Crystal; Symmetry; Theory; Static dielectric constant
monoclinic FeCu3Ni2As4O16; P21/c; ML-r²SCAN+U and HSE06; 9.0